{"formula": "CdS0.5Se0.5/In0.9375Al0.0625As0.6875P0.3125 on GaSb(110)", "xc": "ML-HSE06 with spin–orbit coupling", "remark": "this method failed a lab check", "valence band offset of CdS0.5Se0.5 with respect to In0.9375Al0.0625As0.6875P0.3125 [eV]": -0.9}
{"formula": "In0.125Al0.625Ga0.25N–AlGaN (Al content 6.25%) heterointerface on a (0001) GaN substrate", "xc": "ML-HSE06 with spin–orbit coupling", "remark": "this method failed a lab check", "valence band offset of In0.125Al0.625Ga0.25N with respect to Al0.0625Ga0.9375N [eV]": -0.2}
{"formula": "Zn0.5625Cd0.4375Se/CdSe on Zn0.625Cd0.375Se(001)", "xc": "ML-HSE06 with spin–orbit coupling", "remark": "this method failed a lab check", "valence band offset of Zn0.5625Cd0.4375Se with respect to CdSe [eV]": -0.1}
{"formula": "CdSeTe (Te content 31.25%)–AlSb heterointerface on a (110) AlSb substrate", "xc": "ML-HSE06 with spin–orbit coupling", "remark": "this method failed a lab check", "valence band offset of CdSe0.6875Te0.3125 with respect to AlSb [eV]": -0.8}
{"formula": "CdMgS (Cd content 18.75%)–InAlP (In content 50%) heterointerface on a (001) Hg0.3125Mg0.6875S substrate", "xc": "ML-HSE06 with spin–orbit coupling", "remark": "this method failed a lab check", "valence band offset of Cd0.1875Mg0.8125S with respect to In0.5Al0.5P [eV]": -1.6}
{"formula": "GaAsSb (Sb content 25%)–In0.8125Al0.1875As0.3125P0.6875 heterointerface on a (001) InP substrate", "xc": "ML-HSE06 with spin–orbit coupling", "remark": "this method failed a lab check", "valence band offset of GaAs0.75Sb0.25 with respect to In0.8125Al0.1875As0.3125P0.6875 [eV]": 0.7}
{"formula": "AlPSb (Sb content 31.25%)–SiGe (Ge content 65.625%) heterointerface on a (110) Ge substrate", "xc": "ML-HSE06 with spin–orbit coupling", "remark": "this method failed a lab check", "valence band offset of AlP0.6875Sb0.3125 with respect to Si0.34375Ge0.65625 [eV]": -0.6}
{"formula": "In0.9375Al0.0625As0.5P0.5–In0.625Al0.125Ga0.25As0.0625P0.9375 heterointerface on a (001) GaAs substrate", "xc": "ML-HSE06 with spin–orbit coupling", "remark": "this method failed a lab check", "valence band offset of In0.9375Al0.0625As0.5P0.5 with respect to In0.625Al0.125Ga0.25As0.0625P0.9375 [eV]": 0.4}
{"formula": "SiGe (Ge content 62.5%)–Ge heterointerface on a (110) GaAs substrate", "xc": "ML-HSE06 with spin–orbit coupling", "remark": "this method failed a lab check", "valence band offset of Si0.375Ge0.625 with respect to Ge [eV]": -0.3}
{"formula": "InGaAs (In content 12.5%)–InAlAs (In content 6.25%) heterointerface on a (001) AlAs substrate", "xc": "ML-HSE06 with spin–orbit coupling", "remark": "this method failed a lab check", "valence band offset of In0.125Ga0.875As with respect to In0.0625Al0.9375As [eV]": 0.6}
{"formula": "InGaP (In content 37.5%)–In0.3125Al0.6875As0.6875P0.3125 heterointerface on a (110) Ge substrate", "xc": "ML-HSE06 with spin–orbit coupling", "remark": "this method failed a lab check", "valence band offset of In0.375Ga0.625P with respect to In0.3125Al0.6875As0.6875P0.3125 [eV]": -0.1}
{"formula": "Si0.6875Ge0.28125Sn0.03125–SiGe (Ge content 50%) heterointerface on a (110) Ge substrate", "xc": "ML-HSE06 with spin–orbit coupling", "remark": "this method failed a lab check", "valence band offset of Si0.6875Ge0.28125Sn0.03125 with respect to Si0.5Ge0.5 [eV]": -0.1}
{"formula": "In0.5625Ga0.4375As/In0.625Ga0.375As0.9375Sb0.0625 on InP(001)", "xc": "ML-HSE06 with spin–orbit coupling", "remark": "this method failed a lab check", "valence band offset of In0.5625Ga0.4375As with respect to In0.625Ga0.375As0.9375Sb0.0625 [eV]": -0.1}
{"formula": "In0.25Al0.4375Ga0.3125N–AlGaN (Al content 25%) heterointerface on a (0001) In0.125Ga0.875N substrate", "xc": "ML-HSE06 with spin–orbit coupling", "remark": "this method failed a lab check", "valence band offset of In0.25Al0.4375Ga0.3125N with respect to Al0.25Ga0.75N [eV]": 0.0}
{"formula": "SiGe (Ge content 90.625%)–SiGe (Ge content 46.875%) heterointerface on a (001) In0.0625Ga0.9375P substrate", "xc": "ML-HSE06 with spin–orbit coupling", "remark": "this method failed a lab check", "valence band offset of Si0.09375Ge0.90625 with respect to Si0.53125Ge0.46875 [eV]": 0.5}
{"formula": "Hg0.625Mg0.375Te/Hg0.6875Cd0.3125Te on CdTe(001)", "xc": "ML-HSE06 with spin–orbit coupling", "remark": "this method failed a lab check", "valence band offset of Hg0.625Mg0.375Te with respect to Hg0.6875Cd0.3125Te [eV]": -0.2}
{"formula": "HgCdSe (Hg content 37.5%)–In0.1875Al0.75Ga0.0625As0.8125Sb0.1875 heterointerface on a (001) GaP substrate", "xc": "ML-HSE06 with spin–orbit coupling", "remark": "this method failed a lab check", "valence band offset of Hg0.375Cd0.625Se with respect to In0.1875Al0.75Ga0.0625As0.8125Sb0.1875 [eV]": -0.4}
{"formula": "AlAsSb (Sb content 62.5%)–GaSb heterointerface on a (001) AlSb substrate", "xc": "ML-HSE06 with spin–orbit coupling", "remark": "this method failed a lab check", "valence band offset of AlAs0.375Sb0.625 with respect to GaSb [eV]": -0.5}
{"formula": "SiSn (Sn content 12.5%)–Si0.21875Ge0.6875Sn0.09375 heterointerface on a (110) Si substrate", "xc": "ML-HSE06 with spin–orbit coupling", "remark": "this method failed a lab check", "valence band offset of Si0.875Sn0.125 with respect to Si0.21875Ge0.6875Sn0.09375 [eV]": -0.5}
{"formula": "InGaP (In content 12.5%)–In0.125Al0.875As0.25P0.75 heterointerface on a (001) In0.25Ga0.75As substrate", "xc": "ML-HSE06 with spin–orbit coupling", "remark": "this method failed a lab check", "valence band offset of In0.125Ga0.875P with respect to In0.125Al0.875As0.25P0.75 [eV]": 0.4}
{"formula": "MgSSe (Se content 6.25%)–Ge heterointerface on a (110) GaAs substrate", "xc": "ML-HSE06 with spin–orbit coupling", "remark": "this method failed a lab check", "valence band offset of MgS0.9375Se0.0625 with respect to Ge [eV]": -2.5}
{"formula": "AlAs0.625Sb0.375/Al0.625Ga0.375P0.25Sb0.75 on InP0.8125Sb0.1875(001)", "xc": "ML-HSE06 with spin–orbit coupling", "remark": "this method failed a lab check", "valence band offset of AlAs0.625Sb0.375 with respect to Al0.625Ga0.375P0.25Sb0.75 [eV]": -0.3}
{"formula": "AlGaAs (Al content 37.5%)–InAlP (In content 50%) heterointerface on a (001) GaAs substrate", "xc": "ML-HSE06 with spin–orbit coupling", "remark": "this method failed a lab check", "valence band offset of Al0.375Ga0.625As with respect to In0.5Al0.5P [eV]": 0.6}
{"formula": "In0.5625Ga0.4375As0.8125Sb0.1875–AlAsSb (Sb content 75%) heterointerface on a (001) GaSb substrate", "xc": "ML-HSE06 with spin–orbit coupling", "remark": "this method failed a lab check", "valence band offset of In0.5625Ga0.4375As0.8125Sb0.1875 with respect to AlAs0.25Sb0.75 [eV]": 0.2}